The numbers that follow are not calculations or measurements: all are machine-learned estimates of what the specified method would give. Some random noise has been added.

The ML-predicted r2SCAN data give the energy of segregation (dopant at the optimal interface site minus dopant in the semiconductor) for the O interstitial placed at the amorphous Y2O3-on-Si(001) interface (remark: an idealized interface; a learned potential made the glass) as -1.2 eV.
The ML-predicted HSE06 result for the pair binding energy (energy of the isolated neutral defects minus that of the neutral pair) of substitutional Y on the Al site in the first coordination shell of Na substituting for Al in wurtzite AlN is -0.04 eV.
ML-predicted HSE06 binding energy (energy released when two neutral defects form a neutral pair) for one W atom in an interstitial position paired with interstitial Cu at nearest-neighbour distance in Si: 0.6 eV.
In the case of Se substituting for Ge in the first coordination shell of Se occupying one Si site in SiGe, ordered as zinc blende (the real alloy is random), the binding energy (energy released when two neutral defects form a neutral pair) from ML-predicted HSE06 is 2.2 eV.
Q: What is the ML-predicted HSE06 interstitial detachment energy (cost of moving the added interstitial far from the cluster, all species neutral) for a dopant-vacancy complex of composition TeV in germanium after capturing Zn at an interstitial site? A: about 4.0 eV.
As for the 1NN complex of one Cl atom in an interstitial position with a single Ni interstitial in Sc2O3, the neutral-state binding energy with ML-predicted HSE06 comes out at 3.87 eV.
The ML-predicted r2SCAN number for the relaxed separation energy per unit area of the Rh(001)/CaTiO3(100) (orthorhombic perovskite structure) interface after the addition of 1.1e15 atoms/cm² of H (remark: not checked against measurements) is 0.3 J/m².
Checked the ML-predicted r2SCAN+rVV10 relaxed separation energy per unit area for Ti(0001)/rock salt-type HfC(001) with 9.3e14 S atoms per square centimetre between film and substrate (remark: this method has passed no lab check, and failed one on pairs that react) and got 1.1 J/m2.
Turning to a single Cu interstitial adjacent to the Si_N substitutional defect in bulk hexagonal BN, the ML-predicted HSE06 pairing energy (isolated neutral defects minus neutral pair, positive if bound) amounts to 4.0 eV.
Density functional theory with ML-predicted HSE06 puts the pairwise binding energy for interstitial Au and one Ba atom in place of a host Zn atom side by side in ZnO (remark: all defects neutral) at 0.4 eV.
The ML-predicted HSE06 number for the defect binding energy (pair and separate parts all uncharged, positive means bound) of interstitial Cl and an interstitial Na atom side by side in TiO2 (I41/amd) is about 2.5 eV.
Applied to Ba substituting for Ge in the first coordination shell of Be substituting for Ge in SiGe (F-43m) (remark: all defects neutral), ML-predicted HSE06 gives the pair binding energy as about 1.1 eV.
For the segregation energy (minimum dopant energy over interface sites minus its energy within the semiconductor) for a single Cu interstitial at the plane of contact between Hf and Si(110) (remark: an idealized interface), the ML-predicted r2SCAN value is -1.4 eV.
For the vanadium interstitial at the buried interface of Mo3Si (A15)-covered Si(110) (remark: an idealized interface), the segregation energy (dopant energy at the best interface site minus that inside the semiconductor) at the ML-predicted r2SCAN level of theory is -2.8 eV.
This section concerns the nearest-neighbour pair of a single Ru interstitial and an extra Ni atom between lattice sites in SiGe (F-43m) (remark: all defects neutral), whose pair binding energy in ML-predicted HSE06 is 0.93 eV.
[ML-predicted HSE06] The pairing energy (isolated neutral defects minus neutral pair, positive if bound) for As occupying one Te site as a nearest neighbour of As substituting for Te in CdTe (F-43m) is 0.2 eV.
